Formula, Method, Result
Ge0.5625Si0.4375–Si0.6875Ge0.21875Sn0.09375 heterointerface on Si(110), ML-HSE06 + spin-orbit coupling, predicted Eg(Si0.4375Ge0.5625) 0.61 eV
Ge0.75Si0.25–Ge0.625Si0.375 heterointerface on Ge(110), ML-HSE06 + spin-orbit coupling, predicted Eg(Si0.25Ge0.75) 0.86 eV
Sn0.09375Ge0.90625–Si0.625Ge0.25Sn0.125 heterointerface on InP(001), ML-HSE06 + spin-orbit coupling, predicted Eg(Ge0.90625Sn0.09375) 0.223 eV
CdTe–AlSb heterointerface on InAs0.8125P0.1875(001), ML-HSE06 + spin-orbit coupling, predicted Eg(CdTe) 1.06 eV
GaP0.5625As0.4375–GaSb0.25As0.75 heterointerface on InAs0.75Sb0.25(001), ML-HSE06 + spin-orbit coupling, predicted Eg(GaAs0.4375P0.5625) 0.260 eV
In0.9375Al0.0625As0.25P0.75–Al0.25In0.75P heterointerface on InP(110), ML-HSE06 + spin-orbit coupling, predicted Eg(In0.9375Al0.0625As0.25P0.75) 1.24 eV
GaAs0.5Sb0.5/AlP on InP(001), ML-HSE06 + spin-orbit coupling, predicted Eg(GaAs0.5Sb0.5) 0.74 eV
GaN/In0.125Al0.625Ga0.25N on AlN(0001), ML-HSE06 + spin-orbit coupling, predicted Eg(GaN) 3.28 eV
Al0.875In0.125As–AlSb heterointerface on GaAs(110), ML-HSE06 + spin-orbit coupling, predicted Eg(In0.125Al0.875As) 1.80 eV
GaP0.25As0.75–In0.0625Al0.375Ga0.5625As heterointerface on In0.75Al0.25As(001), ML-HSE06 + spin-orbit coupling, predicted Eg(GaAs0.75P0.25) 0.501 eV
Ga0.6875In0.3125As–AlSb0.125As0.875 heterointerface on Al0.125Ga0.875Sb(001), ML-HSE06 + spin-orbit coupling, predicted Eg(In0.3125Ga0.6875As) 0.224 eV
Zn0.1875Mg0.8125S0.1875Se0.8125/AlAs0.1875P0.8125 on GaP(001), ML-HSE06 + spin-orbit coupling, predicted Eg(Zn0.1875Mg0.8125S0.1875Se0.8125) 2.80 eV